ML estimates for possibly hypothetical materials (not simulated directly)

[ML-r2SCAN with HSE06 band edges] MgBi6V4O20 (magnesium bismuth vanadium oxide) (space group P-1, no. 2), Mg_Bi defect, at the chemical potential limit most favorable to the defect (remark: further charges may be stable): formation energy for EF in the middle of the band gap = 0.93 eV
[ML-r2SCAN with HSE06 band edges] ScSi2O6 (space group P-1, no. 2), Nb_Sc defect, at the chemical potential limit most favorable to the defect (remark: further charges may be stable): formation energy for EF in the middle of the band gap = 1.43 eV